Task: estimate the ML-r2SCAN meta-GGA result for SmPO4 (samarium(III) phosphate) [I41/amd, #141].
Answer: high-frequency dielectric constant 3.11

Task: estimate the ML-r2SCAN meta-GGA result for LiBaHf2F11 [P42/mmc, #131].
Answer: high-frequency dielectric constant 2.26

Q: What does ML-r2SCAN meta-GGA give for InPbF7 [P21]?
A: The high-frequency dielectric constant is 2.71.

Q: What does ML-r2SCAN meta-GGA give for Cd2In4TeSe4S6 [P-42m, #111]?
A: The optical dielectric constant calculated with r2SCAN is 6.99.

Q: What does ML-HSE06 hybrid DFT give for MgBe3GeN4 [P3m1]?
A: The high-frequency dielectric constant is 4.75.

Task: estimate the ML-HSE06 hybrid DFT result for PrMnGeO5 [P-1].
Answer: high-frequency dielectric constant 4.07

Task: estimate the ML-r2SCAN and HSE06 result for CuCd2(VO4)2 [P-1].
Answer: high-frequency dielectric constant 4.01

Task: estimate the ML-HSE06, on the structure from r2SCAN result for MgV2O6 [C2/m].
Answer: optical dielectric constant ε_∞ calculated with HSE06 4.17

Task: estimate the ML-r2SCAN+U and HSE06 result for NiSnO3 [R3c].
Answer: high-frequency dielectric constant 4.28

Q: What does ML-r2SCAN meta-GGA give for LiThF5 [I41/a, #88]?
A: The high-frequency dielectric constant is 2.41.

Task: estimate the ML-r2SCAN+U and HSE06 result for CaVSi4O10 [P4/ncc, #130].
Answer: high-frequency dielectric constant 2.58

Task: estimate the ML-HSE06 hybrid DFT result for La4SrO7 [C2/m, #12].
Answer: high-frequency dielectric constant 3.76

Q: What does ML-HSE06 hybrid DFT give for Cs2Sr2Be3Al4S12 [R3, #146]?
A: The high-frequency dielectric constant is 4.01.

Task: estimate the ML-HSE06, on the structure from r2SCAN+U result for SrV2O6 (strontium metavanadate) [Pnma, #62].
Answer: optical dielectric constant ε_∞ calculated with HSE06 4.10

Q: What does ML-HSE06 hybrid DFT give for Pb9Cd2Zn4O14 [C2/m, #12]?
A: The high-frequency dielectric constant is 5.51.

Task: estimate the ML-HSE06 hybrid DFT result for ScNbO4 (scandium orthoniobate) [C2/m, #12].
Answer: high-frequency dielectric constant 4.01

Task: estimate the ML-r2SCAN meta-GGA result for SrLa2In2Sn2O11 [Amm2, #38].
Answer: high-frequency dielectric constant 4.21

Q: What does ML-HSE06 hybrid DFT give for Cu2CrS4 [P42/ncm, #138]?
A: The high-frequency dielectric constant is 7.00.

Task: estimate the ML-HSE06 hybrid DFT result for PdGeOS2 [C2/m, #12].
Answer: high-frequency dielectric constant 5.52

Task: estimate the ML-HSE06 hybrid DFT result for Cd3SeS2 [P-1].
Answer: high-frequency dielectric constant 5.48

Q: What does ML-r2SCAN meta-GGA give for YSc3Ga3SbO12 [Cmc21, #36]?
A: The high-frequency dielectric constant is 4.29.

Task: estimate the ML-HSE06, on the structure from r2SCAN+rVV10 result for MgGa2Se4 (magnesium gallium selenide) [I4/m, #87].
Answer: optical dielectric constant ε_∞ calculated with HSE06 5.91

Task: estimate the ML-r2SCAN+U and HSE06 result for VO (vanadium(II) oxide) [Pmmn, #59].
Answer: high-frequency dielectric constant 5.42

Q: What does ML-r2SCAN meta-GGA give for In3AlCl6 [I4mm]?
A: The optical dielectric constant calculated with r2SCAN is 3.92.

Q: What does ML-HSE06 hybrid DFT give for Sr2LuTaO6 [P21/c]?
A: The high-frequency dielectric constant is 3.89.

Task: estimate the ML-r2SCAN and r2SCAN+rVV10 result for Na4Ru2OCl10 [I4/mmm].
Answer: high-frequency dielectric constant 4.90

Q: What does ML-HSE06 hybrid DFT give for KZnSb [P63/mmc]?
A: The high-frequency dielectric constant is 8.4.

Task: estimate the ML-r2SCAN+U and HSE06 result for CaMn2SnO6 [R3, #146].
Answer: high-frequency dielectric constant 5.88

Task: estimate the ML-r2SCAN+U and PBEsol+U result for Bi2LuFeO6 [I41/a, #88].
Answer: high-frequency dielectric constant 6.99

Task: estimate the ML-r2SCAN meta-GGA result for RbGa(TeO3)2 [P-1].
Answer: high-frequency dielectric constant 3.32

Task: estimate the ML-HSE06 hybrid DFT result for MoY2SeS3 [Cm].
Answer: high-frequency dielectric constant 8.8

Q: What does ML-r2SCAN meta-GGA give for Ca2GeS4 [Pnma, #62]?
A: The high-frequency dielectric constant is 4.29.